Machine-learning estimates, not calculations

| Compound | Method | W_sep [J/m^2] |
|---|---|---|
| B13C2 (01-12)/Li (110) interface | estimated r2SCAN+rVV10 | 3 |